Al$_{33.2}$Si$_{5.7}$Hf$_{2.1}$O$_{46}$N$_{13}$ glass; ML-r2SCAN+rVV10 (remark: a learned potential made the glass); Young's modulus: 169 GPa
amorphous Sr0.6Si0.4O1.4 on 4H-SiC; ML-r2SCAN with hybrid band edges (remark: a learned potential made the glass; this method failed a lab check); conduction-edge offset (insulator relative to the semiconductor): 0.97 eV
interface between MoTa and a-ZrO$_2$, with 4.5 interfacial O atoms per nm²; ML-r²SCAN (remark: a learned potential made the glass); W$_{sep}$ (unrelaxed): 3.37 J/m^2
scandium (P6$_3$/mmc), P at infinite dilution; ML-r²SCAN; solution enthalpy referenced to the pure solute element: -2.30 eV
NaSmS$_2$ (R$\bar{3}$m), bromine at the sulfur position; ML-r2SCAN+rVV10 with HSE06 band edges (remark: further charges may be stable; 4f levels left out); (0/1-) defect level above the top of the valence band: 3.27 eV
Ag$_2$HgSbTe$_3$S (Cm), neutral vacancy on the silver sublattice, μ_Ag at the Ag-rich limit; ML-r²SCAN; energy of formation: 0.43 eV
S2O6I2F2 (P212121), (011) surface, from the bulk band edges; ML-HSE06; VBM depth below vacuum: 8.39 eV
NdNiB (P4/nmm), (001) slab; ML-PBEsol; vacuum work function: 3.06 eV